Estimates for ideal, clean interfaces

a film of Ti₃AlC(100) on YbPd(111) was studied in ML-estimated r2SCAN+rVV10, where its work of separation equals 3.05 J/m².
Within ML-estimated r2SCAN+rVV10, a film of ZrRh₃(110) on Sb₂Te(0001) is found to have a work of separation of 2.87 J/m².
Within ML-estimated r2SCAN+rVV10, a film of CaGa₄O₇(20-1) on MgO(100) is found to have a work of separation of 0.96 J/m².
a film of TaIr₃(111) on tetragonal YSi₂(001) was studied in ML-estimated r2SCAN+rVV10, where its work of separation equals 3.98 J/m².
Within ML-estimated r2SCAN+rVV10, a film of TiW(110) [bcc (110)] on Co₂FeAl(110) is found to have a work of separation of 5.07 J/m².
Within ML-estimated r2SCAN+rVV10, the α-silicon nitride-type Si₃N₄(10−10)/CuAu(101) interface (remark: this method failed its lab check) is found to have a work of separation of 1.88 J/m².
Within ML-estimated r2SCAN+rVV10, a film of NbSi₂(0001) on NaHF₂(01-12) (remark: this method failed a lab check: work of separation) is found to have a work of separation of 0.81 J/m².
Pm-3m MgAg(110) on P213 OsSi(110) was studied in ML-estimated r2SCAN+rVV10 (remark: this method failed a lab check: work of separation), where its work of separation equals 2.86 J/m².